Estimates for ideal, clean interfaces

Formula & Method & Remark & Work of separation W$_{sep}$ [J m⁻²] \\
\hline
Ti$_3$Al (0001) (P6$_3$/mmc)/AlPO$_4$ (0001) (P3$_1$21) stack & ML-predicted r2SCAN+rVV10 & this method failed a lab check: work of separation & 2.08 \\
Zn (0001)–lithiophosphate-structured Li$_3$PO$_4$ (110) interface & ML-predicted r2SCAN+rVV10 & this method failed a lab check: a work of adhesion's change between two substrates & 0.39 \\
NiMnSb (111) (F$\bar{4}$3m)/TbZn (100) (Pm$\bar{3}$m) stack & ML-predicted r2SCAN+rVV10 & - & 2.97 \\
Nb$_2$GaC (0001) (P6$_3$/mmc)/TbMg (111) (Pm$\bar{3}$m) stack & ML-predicted r2SCAN+rVV10 & - & 3.06 \\